Surrogate-model predictions

Q: What does ML-r2SCAN+rVV10 give for AuZn(110)/Nb2Se(100)?
A: The work of separation is 1.9 J/m².

Task: estimate the ML-r2SCAN+rVV10 result for δ-NbN(100)/KPrTe2(10-14) (remark: this method failed a lab check: work of separation).
Answer: work of separation 0.86 J/m²

Task: estimate the ML-r2SCAN+rVV10 result for Fm-3m HoTe(100) on Fm-3m Th(110).
Answer: work of separation 1.4 J/m²

Q: What does ML-r2SCAN+rVV10 give for CuAu3(110)/IrO2(100)?
A: The work of separation is 1.94 J/m².

Q: What does ML-r2SCAN+rVV10 give for Pnma Ni2Ge(001) on R-3m CuRhO2(10-14) (remark: this method failed a lab check: work of separation)?
A: The work of separation is 2.44 J/m².

Q: What does ML-r2SCAN+rVV10 give for FePd(101)/VFeSb(110) (remark: this method failed a lab check: work of separation)?
A: The work of separation is 2.99 J/m².

Q: What does ML-r2SCAN+rVV10 give for Ta3Al2C(100)/NdZn(100)?
A: The work of separation is 3.45 J/m².

Task: estimate the ML-r2SCAN+rVV10 result for Nb(110)/HoRh(110).
Answer: work of separation 3.7 J/m²

Task: estimate the ML-r2SCAN+rVV10 result for IrGe(011)/TiAl3(001).
Answer: work of separation 3.22 J/m²

Task: estimate the ML-r2SCAN+rVV10 result for C2/m Nb2Se(001) on Pnma BaI2(101) (remark: this method failed a lab check: work of separation).
Answer: work of separation 0.49 J/m²

Q: What does ML-r2SCAN+rVV10 give for P42/mnm IrO2(101) on C2/m Ta2Te3(20-1)?
A: The work of separation is 0.58 J/m².

Task: estimate the ML-r2SCAN+rVV10 result for SnO2(101)/La4Ti3O12(01-12).
Answer: work of separation 1.41 J/m²

Task: estimate the ML-r2SCAN+rVV10 result for KMgF3(110)/LaCuOS(102).
Answer: work of separation 0.92 J/m²

Q: What does ML-r2SCAN+rVV10 give for TaMoN(001)/AgGaTe2(110) (remark: this method failed a lab check: work of separation)?
A: The work of separation is 0.97 J/m².

Q: What does ML-r2SCAN+rVV10 give for P21/c MoO2(10-1) on P63/mmc K3Bi(0001) (remark: this method failed a lab check: work of separation)?
A: The work of separation is 1.01 J/m².

Q: What does ML-r2SCAN+rVV10 give for LaZn5(11-21)/Pt2Si(112)?
A: The work of separation is 2.83 J/m².

Q: What does ML-r2SCAN+rVV10 give for P63/mmc Pt2Si3(0001) on P-3m1 PtSe2(0001)?
A: The work of separation is 1.55 J/m².

Q: What does ML-r2SCAN+rVV10 give for Cmcm Sr2Ta2O7(010) on Fm-3m LiBr(100)?
A: The work of separation is 0.61 J/m².

Q: What does ML-r2SCAN+rVV10 give for Fm-3m YH2(111) on C2/m NbTe2(20-1)?
A: The work of separation is 1.53 J/m².

Q: What does ML-r2SCAN+rVV10 give for TaO2(101)/Cu2SnTe3(121)?
A: The work of separation is 1.36 J/m².

Q: What does ML-r2SCAN+rVV10 give for Cmcm CaAg(010) on Fd-3m YPt2(110)?
A: The work of separation is 2.3 J/m².

Q: What does ML-r2SCAN+rVV10 give for ScTaO4(010)/ScNbO4(110)?
A: The work of separation is 1.17 J/m².

Q: What does ML-r2SCAN+rVV10 give for LaCd(100)/hexagonal MoS2(0001) (remark: this method failed a lab check: work of separation)?
A: The work of separation is 1.53 J/m².

Q: What does ML-r2SCAN+rVV10 give for Nb3S4(10-10)/PdGa(110)?
A: The work of separation is 1.68 J/m².

Q: What does ML-r2SCAN+rVV10 give for YPt3(100)/TaS2(0001)?
A: The work of separation is 1.86 J/m².

Q: What does ML-r2SCAN+rVV10 give for Ag(110)/TmIn3(100)?
A: The work of separation is 1.88 J/m².

Task: estimate the ML-r2SCAN+rVV10 result for Pm-3m YAg(110) on P-3m1 MgI2(0001) (remark: this method failed a lab check: work of separation).
Answer: work of separation 0.34 J/m²

Q: What does ML-r2SCAN+rVV10 give for P-3m1 Ni2In3(0001) on P63/mmc Ti(10-10)?
A: The work of separation is 3.34 J/m².

Task: estimate the ML-r2SCAN+rVV10 result for Pd5B2(100)/trigonal SiO2(10-10) (remark: this method failed a lab check: work of separation).
Answer: work of separation 2.75 J/m²

Q: What does ML-r2SCAN+rVV10 give for OsP2(001)/BeS(110)?
A: The work of separation is 1.23 J/m².

Task: estimate the ML-r2SCAN+rVV10 result for I4/mmm TiAl3(101) on Fddd TiSi2(111).
Answer: work of separation 3.09 J/m²

Task: estimate the ML-r2SCAN+rVV10 result for HfB12(110)/AuZn(110).
Answer: work of separation 2.89 J/m²